Machine-learning estimates, not calculations

With ML-r2SCAN+rVV10, we obtain for Fm-3m ScS(100) on Pm-3m TiRe(111) a work of interfacial separation of 2.8 J/m². Calculations on YH2(111) on a Sr3V2O8(0001) substrate with ML-r2SCAN+rVV10 (remark: this method failed a lab check: work of separation) yield a work of interfacial separation of 0.6 J/m². With ML-r2SCAN+rVV10, we obtain for CoSn(0001) on a TaNi2(110) substrate a work of interfacial separation of 4.8 J/m². With ML-r2SCAN+rVV10, we obtain for Ni3Ge(110) on a Ge(110) substrate (remark: this method failed a lab check: work of separation) a work of interfacial separation of 3.7 J/m². Calculations on RbAgO(110) on a BaGeO3(001) substrate with ML-r2SCAN+rVV10 yield a work of interfacial separation of 0.5 J/m². Calculations on β-W(100) on a KH(100) substrate with ML-r2SCAN+rVV10 (remark: this method failed a lab check: work of separation) yield a work of interfacial separation of 1.2 J/m². With ML-r2SCAN+rVV10, we obtain for R-3m As(0001) on Pnnm CuSe2(010) a work of interfacial separation of 0.3 J/m². With ML-r2SCAN+rVV10, we obtain for Ti(10-10) on a TbMg(100) substrate a work of interfacial separation of 2.8 J/m². Calculations on CsAgO(101) on a ScAlN2(100) [wurtzite (11-20)] substrate with ML-r2SCAN+rVV10 yield a work of interfacial separation of 1.2 J/m². Calculations on BAs(110) on a ScAlN2(010) [wurtzite (10-10)] substrate with ML-r2SCAN+rVV10 yield a work of interfacial separation of 2.9 J/m². Calculations on LiGa(111) on a MgGeN2(010) substrate with ML-r2SCAN+rVV10 (remark: this method failed a lab check: work of separation) yield a work of interfacial separation of 1.4 J/m². Calculations on I4/mmm WSi2(101) on P-3m1 TiTe2(0001) with ML-r2SCAN+rVV10 yield a work of interfacial separation of 0.6 J/m². Calculations on NiMnSb(110) on a TlBr(110) substrate with ML-r2SCAN+rVV10 (remark: this method failed a lab check: work of separation) yield a work of interfacial separation of 0.9 J/m². With ML-r2SCAN+rVV10, we obtain for Ibam SiSe2(100) on Pna21 BeSiN2(100) a work of interfacial separation of 0.4 J/m². With ML-r2SCAN+rVV10, we obtain for Cu2GeTe3(010) on a Rh(111) substrate a work of interfacial separation of 2 J/m². Calculations on RbBr(100) on a Sr3SiO(010) substrate with ML-r2SCAN+rVV10 yield a work of interfacial separation of 0.5 J/m². Calculations on P3121 GeO2(01-11) on I-43d Bi4Si3O12(110) with ML-r2SCAN+rVV10 yield a work of interfacial separation of 1.6 J/m². Calculations on AgAlS2(101) on a tetragonal GeO2(100) substrate with ML-r2SCAN+rVV10 yield a work of interfacial separation of 0.5 J/m². Calculations on HfGe2(010) on an Ag2ZnSnS4(103) substrate with ML-r2SCAN+rVV10 (remark: this method failed a lab check: work of separation) yield a work of interfacial separation of 1.9 J/m². With ML-r2SCAN+rVV10, we obtain for a Sc(0001) coating on Nb2O5(111) (remark: this method failed a lab check: a work of adhesion's change between two substrates) a work of separation (WoS) of 3.6 J/m². With ML-r2SCAN+rVV10, we obtain for CoGa3(100) on an AlInAs2(100) [zincblende (110)] substrate (remark: this method failed a lab check: work of separation) a work of interfacial separation of 1.4 J/m². With ML-r2SCAN+rVV10, we obtain for CoSi(100) on a VTc(100) substrate a work of interfacial separation of 5.1 J/m². Calculations on Pnma YCuS2(100) on R-3m RbLaO2(10-14) with ML-r2SCAN+rVV10 yield a work of interfacial separation of 0.5 J/m². Calculations on Ti2C(111) on a CuTe(001) substrate with ML-r2SCAN+rVV10 yield a work of interfacial separation of 2.7 J/m².